Machine-learning estimates, not calculations

[estimated r²SCAN+rVV10] cubic Ti3AlN(110)/cubic Al(110) junction: work per unit area to separate the interface into two free surfaces = 4.5 J m⁻²